Values estimated by a neural network for known or invented materials

formula	method	remark	Schottky barrier Φn [eV]
V₂H/InAlP₂(001) metal-semiconductor junction	ML-r2SCAN with HSE06 band edges	this method failed a lab check	1.0
TiS on β-Ga2O3(-201)	ML-r2SCAN with HSE06 band edges	this method failed a lab check	-0.3
TaSi₂/3C-SiC(110) metal-semiconductor junction	ML-r2SCAN with HSE06 band edges	this method failed a lab check	0.5
ScCo/SiGe(001) metal-semiconductor junction	ML-r2SCAN with HSE06 band edges	this method failed a lab check	0.3
LaRh₂/GaAs(001) metal-semiconductor junction	ML-r2SCAN with HSE06 band edges	this method failed a lab check	0.4
PtGe/4H-SiC(0001) metal-semiconductor junction	ML-r2SCAN with HSE06 band edges	this method failed a lab check	1.8
Hf2Si on N-terminated diamond(001)	ML-r2SCAN with HSE06 band edges	this method failed a lab check	3.4
PdSn₃/CdS(10-10) metal-semiconductor junction	ML-r2SCAN with HSE06 band edges	this method failed a lab check	0.3
V3B2 on 3C-SiC(110)	ML-r2SCAN with HSE06 band edges	this method failed a lab check	0.5
ScSb on β-Ga2O3(100)	ML-r2SCAN with HSE06 band edges	this method failed a lab check	0.1
Rh₂Sn/diamond(001) metal-semiconductor junction	ML-r2SCAN with HSE06 band edges	this method failed a lab check	4.5
Pd2B on O-terminated diamond(001)	ML-r2SCAN with HSE06 band edges	this method failed a lab check	2.9